Estimates, from a fitted model

Columns: ML-estimated forbidden gap [eV]; ML-estimated zero-frequency dielectric constant; ML-estimated enthalpy of formation ΔH_f [eV/at.]; ML-estimated modulus of rigidity [GPa]
NaZnN (F-43m): 1.4 13.2 -0.23 56
Ge₀.₁₁Sn₀.₈₉Bi₂Te₄: 0.18 372 -0.26 18.7
Ca₄Ge₃S₉Cl₂: 3.0 9.7 -1.51 18.4
GaCsF₄: 8.1 7.1 -3.07 19.3
Mg₃NaO₄: 6.5 9.4 -2.80 94
Sb0.87Bi0.13SI: 1.8 54 -0.33 11.2
Sn2SeS: 1.0 28.9 -0.49 20.9
AlAs₀.₇₇Sb₀.₂₃ (No. 216): 1.8 10.7 -0.50 39.4
TbS₂: 1.9 17.8 -1.97 47.4
Ti₂P₂O₇: 2.5 10.6 -2.83 37.6
Au₄BrV₃O₄: 1.1 12.5 -1.29 33.8
CuMg₂Ca₃SiO₈: 3.0 10.1 -2.93 52
LiNb0.43Ta0.57O3: 4.0 42.4 -2.88 75
Hg₇.₅As₄Cl₅.₉₅F₀.₀₅: 1.8 19.3 -0.48 11.7
Ga₂BaGeO₆: 4.6 11.1 -2.43 51
ordered BaS₀.₂Se₀.₈: 3.3 11.5 -2.35 23.9
ZnSiSeO₆: 4.9 9.4 -1.75 59
Ru₀.₉₅Pd₀.₀₅S₁.₉₂ (No. 205): 1.3 16.9 -0.68 125
Ag₂TeCl₆: 2.7 10.0 -0.66 7.1
Co₀.₂₉Ni₀.₇₁TiO₃ (No. 148): 2.2 20.5 -2.49 80
P₀.₁₇Ge₀.₈₃: 0.61 18.2 0.00 43.0
GaSbS₃: 2.1 20.0 -0.57 16.0
Pb₀.₉Sn₀.₁Cl₂: 4.1 36.2 -1.22 10.3
Rb₂SnBr₁.₈₅I₄.₁₅: 1.5 8.9 -1.12 5.3